Estimates, from a fitted model

Columns: ML-estimated stiffness coefficient C44 [GPa]; ML-estimated characteristic Debye temperature [K]; ML-estimated tensile modulus [GPa]
LaCd6 is 29.4 207 67
CuF is 16.0 233 37.5
CoCl3 is 11.1 228 35.1
InZnSr2AsO3 is 45.0 336 111
Co3P7 is 117 664 296
PrHO is 52 380 129
Cs0.2Rb0.8I is 3.67 112 14.1
WO2.64F0.36 is 49.6 358 171
CoH2 is 69 607 173
Li3WBr3O12 is 19.2 285 45.5
Ag0.97Au0.03 is 46.2 224 86
NbBi is 57 225 124
F3SrTl is 15.8 215 47.4
Sr0.95Mn0.05O2H2 is 15.4 340 51
Mg8Rh4Tb is 37.3 306 96
Ce0.52Ni0.48 is 22.4 170 46.5